Calculated results with some random noise added

4H-SiC, 1NN complex of an extra N atom between lattice sites with the C-on-Si substitution by approximate HSE06 (remark: C_Si–N_i(+1) can rearrange into a lower defect; the host may rearrange around C_Si–N_i(+1); C_Si–N_i(0) can rearrange into a lower defect; C_Si–N_i can rearrange into a lower defect) => transition level above valence band (+1/0) 1.29 eV
α-Al2O3, one Ca atom in place of a host Al atom as a nearest neighbour of C at a site normally held by Al by approximate HSE06 => (+1/0) level measured from the valence band maximum 1.04 eV
Ge-I, nearest-neighbor pair of Ga in place of one Ge atom and Al at a Ge site by approximate HSE06 (remark: Al_Ge–Ga_Ge(0) may not be converged) => binding energy (Fermi level at the valence band's top) -0.04 eV
sphalerite ZnSe, empty Zn lattice site directly beside In substituting for Zn by approximate HSE06 => binding energy at E_F = the conduction band's bottom 1.03 eV
C (space group Fd-3m), B_C-H_i complex by approximate HSE06 => -1/-2 charge-state transition energy above the VBM 5.06 eV
bixbyite In2O3 (space group Ia-3), Ge_In-F_i complex by approximate HSE06 (remark: Ge_In–F_i can rearrange into a lower defect) => ε(+1/0) referenced to the valence band edge 0.7 eV
monoclinic ZrO2, Ta on the Zr sublattice directly beside Y substituting for Zr by approximate HSE06 => binding energy with pair and constituents neutral 4.34 eV
rutile GeO2 (space group P42/mnm), gallium atom occupying a germanium site paired with gallium at a germanium site by approximate HSE06 => fixed-charge binding energy (q = -1) 0.35 eV
silicon, Ge on Si's site next to Zn on Si's site by approximate HSE06 => energy of the +1/0 transition above the valence band top -0.5 eV
rutile SnO2, Ga on Sn's site next to N on O's site by approximate HSE06 (remark: Ga_Sn–N_O(+3) has rearranged away from the named sites) => transition level above valence band (+3/-1) 1.38 eV
Hf0.5Zr0.5O2 in hafnia's polar orthorhombic form, with Hf and Zr in alternate (001) planes, nearest-neighbour pair of Ta substituting for Hf and one N atom in place of a host O atom by approximate HSE06 => energy released by the reaction N_O(-1) + Ta_Hf(+1) → N_O–Ta_Hf(0) 0.62 eV
monoclinic Ga2O3, complex of fluorine in place of one oxygen atom and sulfur on the oxygen site by approximate HSE06 (remark: the host may rearrange around F_O–S_O(+5); F_O–S_O(+5) may not be converged) => +5/+3 charge-state transition energy above the VBM 1.15 eV
zinc-blende GaP (space group F-43m), Mg_Ga-Zn_Ga pair by approximate HSE06 => -1/-2 level relative to the VBM 0.54 eV
wurtzite GaN, Li-on-Ga substitution directly beside Sn on the Ga sublattice by approximate HSE06 => neutral-state association energy 3.37 eV
hexagonal La2O3, vacancy left by a missing La atom and substitutional F on the O site side by side by approximate HSE06 (remark: F_O–v_La can rearrange into a lower defect) => association energy for F_O(+1) + v_La(-3) → F_O–v_La(-2) 0.57 eV
monoclinic HfO2, substitutional Sc on the Hf sublattice by approximate HSE06 (remark: the host may rearrange around Sc_Hf(+1)) => position of the +1/0 level above the VBM -0.04 eV
beta-Si3N4 (space group P63/m), substitutional Al on the Si sublattice next to C replacing a Si atom by approximate HSE06 => thermodynamic -2/-3 level above the valence band 4.49 eV
α-quartz SiO2, F on the O sublattice and the F interstitial side by side by approximate HSE06 => transition level above valence band (0/-2) 6.59 eV
wurtzite ZnO, interstitial P atoms, q = +5 by approximate r2SCAN (remark: r2SCAN's barrier changed by +0.45 eV from the smaller supercell to the larger, so it may not be converged in the cell's size; In r2SCAN another form that isn't compact lies up to 0.2 eV below the one that the barrier counts from) => migration barrier (in all three dimensions) 2.15 eV
wurtzite AlN, Mg atom occupying an Al site paired with Zr at an Al site by approximate HSE06 => E(+1/0) − E_VBM 0.38 eV
rock-salt MgO, complex of B on the Mg site and Sc substituting for Mg by approximate HSE06 => +2/+1 thermodynamic level (from VBM) 5.37 eV
AlAs (space group F-43m), Ti_Al–V_Al pair, q = -2, zinc-blende by approximate HSE06 => hopping barrier for long-range diffusion (in all three dimensions) 1.51 eV
HfSiO4 (space group I41/amd), nearest-neighbor pair of an O vacancy and substitutional La on the Hf sublattice by approximate HSE06 => ε(+2/+1) above the valence band maximum -0.34 eV
LaAlO3 (space group R-3c), 0 state of interstitial Pt, rhombohedral by approximate r2SCAN => migration barrier (in all three dimensions) 1.16 eV